Surrogate-model predictions for materials that may not exist (not calculations)

ML-r2SCAN+rVV10 run on amorphous 56.8SnO2-29.5ZnO-13.6Ga2O3 (mol%) (remark: a learned potential made the glass) finished: modulus of elasticity in tension = 121 GPa